Task: estimate the ML-r²SCAN+U result for rubidium ferrite (P6_3/mmc, no. 194).
Answer: phonon free energy at 600 K -94 meV atom⁻¹

Task: estimate the ML-DFT-r2SCAN result for Mo2RhC2 (I4/mmm, no. 139).
Answer: Debye temperature from the mean phonon frequency 670 K

Task: estimate the ML-DFT-r2SCAN result for CsLaS2 (R-3m, no. 166).
Answer: magnetic moment per atom 0.000 μB per atom

Task: estimate the ML-HSE06 + spin-orbit coupling result for InSb0.875As0.125/Ge0.75Si0.25, (001) orientation, at the in-plane lattice constant of Si0.25Ge0.75.
Answer: predicted band gap Eg of Si0.25Ge0.75 0.89 eV

Task: estimate the ML-DFT-r2SCAN result for Co15Al13 (R-3).
Answer: C11 353 GPa

Q: What does ML-HSE06+D3 give for SbAgSe3 (Pm, no. 6)?
A: The predicted smallest valence-to-conduction band separation at the same k-point is 0.87 eV.

Task: estimate the ML-DFT-r2SCAN result for Rb2InCu6HgPt (Pbam, no. 55).
Answer: λ_dip (reflectance) 520 nm

Task: estimate the ML-DFT-r2SCAN result for BaSr2AlPt2Sn3 (Amm2, no. 38).
Answer: elastic modulus 73 GPa